Estimated by a model fitted to DFT

compound; functional; remark; work of separation [J/m²]
Rh(100)/WS2(0001); estimated r2SCAN+rVV10; this method failed a lab check: work of separation; 1.8
Nb2AlC(0001)/CdAs2(100); estimated r2SCAN+rVV10; this method failed a lab check: work of separation; 3.17
Nb5N6(0001)/ZnSiO3(100); estimated r2SCAN+rVV10; this method failed a lab check: work of separation; 3.3
Sr(001) on Li3PO4(110) (lithiophosphate structure); estimated r2SCAN+rVV10; this method failed a lab check: a work of adhesion's change between two substrates; 0.51
KMgH3(110)/ZnF2(100); estimated r2SCAN+rVV10; -; 1.75
HfSiO4(100)/Dy2O2Te(101); estimated r2SCAN+rVV10; -; 0.99
P63/mmc Ti(10-10) on Pnma Mg2SiO4(100); estimated r2SCAN+rVV10; this method failed a lab check: work of separation; 2.08
Ni3Si(110)/trigonal La2O3(01-11); estimated r2SCAN+rVV10; this method failed a lab check: work of separation; 1.92